- ZnCdSe (Zn content 50%)–In0.625Ga0.375As0.8125P0.1875 heterointerface (substrate: Hg0.0625Cd0.9375S(001)): ML-HSE06+SOC (remark: this method failed a lab check) hole barrier from the first layer into the second -0.78 eV
- GeSn (Sn content 12.5%)–SiGe (Ge content 50%) heterointerface (substrate: GaAs(110)): ML-HSE06+SOC (remark: this method failed a lab check) hole barrier from the first layer into the second 0.59 eV
- In0.9375Ga0.0625As0.375P0.625–GaAsSb (Sb content 87.5%) heterointerface (substrate: In0.25Ga0.75As(001)): ML-HSE06+SOC (remark: this method failed a lab check) hole barrier from the first layer into the second -0.99 eV
- InP/Al0.3125Ga0.6875As0.75Sb0.25 on Zn0.375Cd0.625Se(001): ML-HSE06+SOC (remark: this method failed a lab check) hole barrier from the first layer into the second -0.60 eV